Approximate values from a learned model for possibly hypothetical materials (not simulated directly)

We ran ML-r²SCAN+rVV10 on the (001) AlNbMoO7 surface (#4) (from the bulk band edges) and found that its ionization potential is 8.67 eV.
When TaSi2 on ZnS(001) is calculated with ML-r²SCAN, the interface energy is 1.51 J/m².